To the reader: each result here is what a machine-learned model estimates the named functional would give, not a calculation or measurement. Some random noise has been added.

This section concerns the In(101)/ZrO2(210) (polar orthorhombic hafnia structure) stack with 9.5e14 atoms/cm² of Cl between the layers (remark: this method failed a lab check: a work of adhesion's change between two substrates), whose interfacial work of separation (both surfaces relaxed, impurity retained by the one that binds it more strongly) in surrogate r2SCAN+rVV10 is about 0.9 J/m².
The table lists the surrogate r2SCAN+rVV10 relaxed separation work for CuAu(101) on Cu2O(111) (cuprite structure) with 0.81 ML of Mg between them (remark: this method failed a lab check: a work of adhesion's change between two substrates) as 2.0 J/m².
In surrogate HSE06, the pair dissociation energy (energy needed to split the neutral pair into isolated neutral defects) associated with the Cu-on-Ge substitution and La occupying one Ge site on neighbouring sites in SiGe, ordered as zinc blende (the real alloy is random) is 1.0 eV.
For the interface segregation energy (lowest-energy interface site minus semiconductor bulk site) of interstitial Na at the interface of SiGe(110) with an overlayer of Li (remark: an idealized interface), surrogate r2SCAN yields -1.0 eV.
For the Li interstitial at the buried interface of Bi-covered Ge(111) (remark: an idealized interface), the surrogate r2SCAN interface segregation energy (lowest-energy interface site minus semiconductor bulk site) is about -0.5 eV.
In the case of the Pt(111)/CaF2(111) (fluorite structure) boundary decorated with F impurities at 1.2e15 cm⁻² (remark: this method failed a lab check: a work of adhesion's change between two substrates), the interfacial work of separation (both surfaces relaxed, impurity retained by the one that binds it more strongly) from surrogate r2SCAN+rVV10 is 0.4 J/m².
Estimated interfacial work of separation for a film of Zn(0001) on CrB-type TaB(111) with B impurities at 8.6e14 cm⁻² at the interface (remark: not checked against measurements) (surrogate r2SCAN): 1.9 J/m².
Estimated work of separation for the Sb(0001)/B-ended ZrB2(0001) (aluminium diboride structure) boundary decorated with 1.3e15 Cr atoms per square centimetre (remark: this method has passed no lab check, and failed one on pairs that react) (surrogate r2SCAN+rVV10): 2.9 J/m².
In the case of Cu(111) on BaO-ended cubic perovskite-type BaZrO3(001) with 11.4 atoms/nm² of Cl between them (remark: this method failed a lab check: a work of adhesion's change between two substrates), the work of separation from surrogate r2SCAN+rVV10 is 0.8 J/m2.
Entry for the Co(0001)-on-Sn-ended orthorhombic perovskite-type SrSnO3(010) interface carrying an amount of H equivalent to 1/2 ML (remark: this method failed a lab check: a work of adhesion's change between two substrates): surrogate r2SCAN+rVV10 relaxed work of separation = 1.5 J/m2.
In the case of a single S interstitial at the buried interface of PtGe (MnP type)-covered Si(111) (remark: an idealized interface), the interface segregation energy (referenced to the dopant inside the semiconductor, negative if the best interface site attracts it) from surrogate r2SCAN is -1.86 eV.
We consider a substitutional Ni atom immediately neighbouring the Cl_Ge substitutional defect in germanium, for which the surrogate HSE06 pair binding energy (neutral charge states, negative if unbound) is 1.5 eV.
In this work, the defect binding energy (pair and separate parts all uncharged, positive means bound) for the first-neighbour pair formed by one Ni atom in an interstitial position and the C_In substitutional defect in InP (F-43m) at the surrogate HSE06 level is 1.66 eV.
In the surrogate r2SCAN description of B at a site normally held by Si located at the Si(111)/Cr boundary (remark: an idealized interface), the best-site segregation energy (interface minus semiconductor interior) is -0.5 eV.
Surrogate r2SCAN predicts the dopant segregation energy (positive if the dopant prefers the semiconductor interior to every interface site) for a single Mo interstitial at the interface between Lu and SiGe(110) (remark: an idealized interface) to be -2.0 eV.
